Machine-learning estimates, not calculations

{"compound": "HgIn(10-14) (R-3m) with a LaMg2(100) (Fd-3m) overlayer", "method": "surrogate r2SCAN+rVV10", "work of separation [J/m²]": 2.3}
{"compound": "AgScO2(0001) (R-3m) with a Cr2AlC(10-10) (P63/mmc) overlayer", "method": "surrogate r2SCAN+rVV10", "remark": "this method failed a lab check: work of separation", "work of separation [J/m²]": 2.1}
{"compound": "F-43m GaAs(100) on Pbca PdS2(001)", "method": "surrogate r2SCAN+rVV10", "work of separation [J/m²]": 0.5}
{"compound": "LiF(110) (rock salt type) with an Au(111) overlayer", "method": "surrogate r2SCAN+rVV10", "remark": "this method failed a lab check: a work of adhesion's change between two substrates", "work of separation [J/m²]": 0.4}
{"compound": "Pd3Te2(021) (Cmcm) with a NiAl(111) (Pm-3m) overlayer", "method": "surrogate r2SCAN+rVV10", "work of separation [J/m²]": 2.9}
{"compound": "Ba2ZrO4(001) (I4/mmm) with a CuTe(001) (Pmmn) overlayer", "method": "surrogate r2SCAN+rVV10", "remark": "this method failed a lab check: work of separation", "work of separation [J/m²]": 0.4}
{"compound": "CoAl(110) (Pm-3m) with a CoSn(10-10) (P6/mmm) overlayer", "method": "surrogate r2SCAN+rVV10", "work of separation [J/m²]": 3.1}
{"compound": "Re(10-10) (P63/mmc) with a PtSi(101) (Pnma) overlayer", "method": "surrogate r2SCAN+rVV10", "work of separation [J/m²]": 3.8}
{"compound": "P3121 AlPO4(0001) on Pnnm CaBr2(110)", "method": "surrogate r2SCAN+rVV10", "work of separation [J/m²]": 0.6}
{"compound": "BaCl2(001) (Pnma) with a NbSe2(0001) (P63/mmc) overlayer", "method": "surrogate r2SCAN+rVV10", "remark": "this method failed a lab check: work of separation", "work of separation [J/m²]": 0.3}
{"compound": "Im-3m Cr(100) on Fd-3m HfW2(110)", "method": "surrogate r2SCAN+rVV10", "work of separation [J/m²]": 4.1}
{"compound": "W5Si3(101) (W5Si3 type) with an In(101) overlayer", "method": "surrogate r2SCAN+rVV10", "remark": "this method has passed no lab check, and failed one on pairs that react", "work of separation [J/m²]": 2.3}
{"compound": "Rh2P(110) (Fm-3m) with a SrNbO3(010) (Pnma) overlayer", "method": "surrogate r2SCAN+rVV10", "work of separation [J/m²]": 2.2}
{"compound": "CoSi(100) (P213) with a NiB(010) (Cmcm) overlayer", "method": "surrogate r2SCAN+rVV10", "work of separation [J/m²]": 2.9}
{"compound": "ZrO2(−111) (baddeleyite structure) with an Os(0001) overlayer", "method": "surrogate r2SCAN+rVV10", "remark": "this method failed a lab check: a work of adhesion's change between two substrates", "work of separation [J/m²]": 1.6}
{"compound": "Ti2N(101) (anti-rutile type) with a Zr(0001) overlayer", "method": "surrogate r2SCAN+rVV10", "remark": "this method has passed no lab check, and failed one on pairs that react", "work of separation [J/m²]": 3.7}
{"compound": "Sn-terminated SrSnO3(010) (orthorhombic perovskite type) with a Ti(0001) overlayer", "method": "surrogate r2SCAN+rVV10", "remark": "this method failed a lab check: a work of adhesion's change between two substrates", "work of separation [J/m²]": 5.4}
{"compound": "GaN(11-20) (P63mc) with an IrSi(011) (Pnma) overlayer", "method": "surrogate r2SCAN+rVV10", "remark": "this method failed a lab check: work of separation", "work of separation [J/m²]": 2.2}
{"compound": "C(001) (diamond structure) with a Pb(111) overlayer", "method": "surrogate r2SCAN+rVV10", "remark": "this method failed its lab check", "work of separation [J/m²]": 1.3}
{"compound": "RbCl(100) (Fm-3m) with an YSi(111) (Cmcm) overlayer", "method": "surrogate r2SCAN+rVV10", "remark": "this method failed a lab check: work of separation", "work of separation [J/m²]": 0.4}
{"compound": "NaNO3(0001) (R-3c) with a Li(111) (Im-3m) overlayer", "method": "surrogate r2SCAN+rVV10", "remark": "this method failed a lab check: work of separation", "work of separation [J/m²]": 2.3}
{"compound": "V2C(110) (ζ-Fe2N type) with an Al(111) overlayer", "method": "surrogate r2SCAN+rVV10", "remark": "this method has passed no lab check, and failed one on pairs that react", "work of separation [J/m²]": 3.9}
{"compound": "Sb2Te3(0001) (R-3m) with a CaCrO4(101) (I41/amd) overlayer", "method": "surrogate r2SCAN+rVV10", "work of separation [J/m²]": 0.3}
{"compound": "SrRuO3(010) (Pnma) with a Li(110) (Im-3m) overlayer", "method": "surrogate r2SCAN+rVV10", "work of separation [J/m²]": 3.5}
{"compound": "ZnGa2S4(100) (I-4) with an AlN(11-20) (P63mc) overlayer", "method": "surrogate r2SCAN+rVV10", "work of separation [J/m²]": 0.6}
{"compound": "CrSi2(10-10) (P6222) with a Cu(110) (Fm-3m) overlayer", "method": "surrogate r2SCAN+rVV10", "remark": "this method failed a lab check: work of separation", "work of separation [J/m²]": 3.7}
{"compound": "PdTe2(0001) (P-3m1) with a Pt(111) (Fm-3m) overlayer", "method": "surrogate r2SCAN+rVV10", "work of separation [J/m²]": 2.1}
{"compound": "Pnma NiSi(001) on P212121 GeF2(100)", "method": "surrogate r2SCAN+rVV10", "remark": "this method failed a lab check: work of separation", "work of separation [J/m²]": 1.1}
{"compound": "Pm-3m VTc(110) on P-3m1 BaMg2P2(10-11)", "method": "surrogate r2SCAN+rVV10", "remark": "this method failed a lab check: work of separation", "work of separation [J/m²]": 1.7}
{"compound": "LaPt2(111) (Fd-3m) with a ScAl3(100) (Pm-3m) overlayer", "method": "surrogate r2SCAN+rVV10", "work of separation [J/m²]": 2.9}
{"compound": "InBO3(10-11) (R-3c) with a Ta4AlC3(0001) (P63/mmc) overlayer", "method": "surrogate r2SCAN+rVV10", "remark": "this method failed a lab check: work of separation", "work of separation [J/m²]": 2.4}
{"compound": "P6322 Ni3N(11-21) on R-3m Ca2PI(10-14)", "method": "surrogate r2SCAN+rVV10", "remark": "this method failed a lab check: work of separation", "work of separation [J/m²]": 1.5}